Neural-network predictions for known or invented materials (not calculations).

When GdAl2Co3Pd3PtC2 (space group C2) is calculated with ML-DFT-r2SCAN, the K0 is 173 GPa. We ran ML-DFT-r2SCAN on Cd1 In2 O6 Pb1 (space group R3) and found that its K0 is 150 GPa. When Al1 Cu6 Zn1 (space group P-6m2) is calculated with ML-DFT-r2SCAN, the K0 is 150 GPa. When Ag1 Fe1 La1 Sc2 (space group P2_1/m) is calculated with ML-DFT-r2SCAN, the K0 is 57 GPa. When Co1 Nb5 (space group P4/mmm) is calculated with ML-DFT-r2SCAN, the K0 is 179 GPa. We ran ML-DFT-r2SCAN on Ba4 O22 Si4 Zr5 (space group C2/m) and found that its K0 is 123 GPa. When (NH4)4(CaO3)(HCaO3)2·H2O (space group Fmm2) is calculated with ML-r2SCAN+rVV10, the K0 is 43 GPa. We ran ML-DFT-r2SCAN on LaZrScGa4CuPd4 (space group Pbam) and found that its K0 is 119 GPa. We ran ML-r2SCAN+rVV10 on Pb3TcS8F48 (space group C2/m) and found that its K0 is 18 GPa. When Cu2 Ga1 Mg1 Se1 Te3 (space group Cm) is calculated with ML-r2SCAN+rVV10, the K0 is 55 GPa. When Ti6Al11Ga2Rh2 (space group Pm) is calculated with ML-DFT-PBEsol, the K0 is 127 GPa. We ran ML-DFT-r2SCAN on Ac1 Ca1 Sb2 (space group P6_3/mmc) and found that its K0 is 42 GPa. We ran ML-DFT-r2SCAN on Na4 Ni1 Po4 S12 (space group P2_1) and found that its K0 is 22 GPa. We ran ML-r2SCAN+rVV10 on Ga1 N2 Ti4 (space group Cmcm) and found that its K0 is 199 GPa. When Ag1 Cu1 O1 Sb4 Si1 (space group Pbcm) is calculated with ML-DFT-r2SCAN, the K0 is 51 GPa. When Cr1 Ir1 Pt1 (space group I4mm) is calculated with ML-DFT-r2SCAN, the K0 is 246 GPa.